Estimates for ideal, clean interfaces

Ta₂Se₃(10-1) on a MgAu(100) substrate by ML-predicted r²SCAN+rVV10 → work of separation 1.2 J/m²
Ba₃P₁₄(010) on an InGaN₂(010) [wurtzite (10-10)] substrate by ML-predicted r²SCAN+rVV10 → work of separation 1.1 J/m²
Pm-3m LaPb3(111) on R-3m RbSmO2(0001) by ML-predicted r²SCAN+rVV10 (remark: this method failed a lab check: work of separation) → work of separation 0.5 J/m²
fcc Co(111) on a MoP₂(021) substrate by ML-predicted r²SCAN+rVV10 → work of separation 3.3 J/m²
C2/m TaAs2(20-1) on Fm-3m KBr(100) by ML-predicted r²SCAN+rVV10 (remark: this method failed a lab check: work of separation) → work of separation 0.3 J/m²
C2/m NbTe2(20-1) on Pm-3m TiIr3(111) by ML-predicted r²SCAN+rVV10 → work of separation 1.9 J/m²
Im-3m Li(100) on I4/mcm Ir3Si(110) by ML-predicted r²SCAN+rVV10 → work of separation 3.5 J/m²
HfGeTe₄(010) on a ZrOS(110) substrate by ML-predicted r²SCAN+rVV10 → work of separation 0.3 J/m²